These calculated values have been blurred a little, so none is exact.

For reference, the approximate HSE06 hybrid DFT E_bind for Fermi level in the middle of the gap (positive if bound) for the complex formed by Al replacing Ga and F replacing O (Al_Ga–F_O) in beta-gallium sesquioxide is -0.01 eV.
The table lists the approximate r2SCAN+rVV10 with HSE06 band edges ΔE_c (InSe relative to PtTeS) for InSe on PtTeS as 0.73 eV.
Estimated E_bind for Hf_Si^0 + Mg_Si^2- -> (Hf_Si-Mg_Si)^2- (positive if bound) for the complex formed by Hf replacing Si and Mg replacing Si (Hf_Si–Mg_Si) in β-trisilicon tetranitride (approximate HSE06 hybrid DFT): about 0.07 eV.
When the Pb (100)–1L MoSi2N4 interface is treated with approximate r2SCAN+rVV10, the unrelaxed W_sep is 0.39 J m-2.
System: amorphous Nd2O3/GaN (remark: a learned potential made the glass; 4f levels left out); functional: approximate r2SCAN with hybrid band edges; valence band offset (barrier for holes): about 0.43 eV.
